{"formula": "C4H7I2NS2", "sg": "Cc", "xc": "ML-r2SCAN+rVV10", "hole mass [m_e]": 4.4}
{"formula": "a-B–Sn–La–O–N (27 at.% B, 9 at.% Sn, 4.9 at.% La, 45.5 at.% O and 13.6 at.% N)", "xc": "ML-r2SCAN+rVV10", "remark": "a learned potential made the glass", "formation energy [eV/atom]": -2.11}
{"formula": "Sn9As6OBr2", "sg": "Cm", "case": "(001) surface plane", "xc": "ML-DFT (r2SCAN)", "surface energy [J/m²]": 0.10}
{"formula": "LiNiVO4", "sg": "P-3", "xc": "ML-r2SCAN+U", "formation energy [eV per atom]": -2.09}
{"formula": "Na2Cd3Se2S4", "sg": "Pnma", "xc": "ML-hybrid DFT (HSE06)", "estimated band gap [eV]": 2.01}
{"formula": "amorphous Ta69Si31 oxynitride with 30% N", "xc": "ML-DFT (r2SCAN)", "remark": "a learned potential made the glass", "formation energy [eV/atom]": -2.27}
{"formula": "amorphous Si52Sr30La18 oxide", "xc": "ML-DFT (r2SCAN)", "remark": "a learned potential made the glass", "formation energy [eV/atom]": -3.23}
{"formula": "Lu7Be7In7Sb2O33", "sg": "I-4", "case": "(100) surface plane", "xc": "ML-DFT (r2SCAN)", "ionization potential [eV]": 5.99}
{"formula": "YTa(AsO4)2(SeO4)", "sg": "Cc", "xc": "ML-DFT (r2SCAN)", "mean electron effective mass [electron masses]": 2.02}
{"formula": "Rb8OBr3Cl3", "sg": "Amm2", "xc": "ML-HSE06+D3", "estimated band gap [eV]": 2.78}
{"formula": "Rh", "sg": "Fm-3m", "case": "dilute Ca impurity", "xc": "ML-DFT (r2SCAN)", "heat of solution from its element [eV]": 0.47}
{"formula": "Tm2Ca2Te5", "sg": "C2/m", "xc": "ML-r2SCAN+rVV10", "remark": "4f levels left out", "estimated band gap [eV]": 1.26}
{"formula": "In6TeO12", "sg": "R-3", "case": "(21-31) surface plane", "xc": "ML-DFT (r2SCAN)", "ionization potential [eV]": 6.75}
{"formula": "La2NiGaSe5", "sg": "P2_12_12_1", "xc": "ML-r2SCAN+D4", "formation energy [eV per atom]": -1.52}
{"formula": "LiBaLuO3", "sg": "Cmcm", "case": "point defect V(O)^×, under oxygen-rich conditions", "xc": "ML-DFT (r2SCAN)", "formation energy [eV]": 6.69}
{"formula": "ScSn3", "sg": "Cmcm", "xc": "ML-DFT (r2SCAN)", "plasma frequency [eV]": 4.74}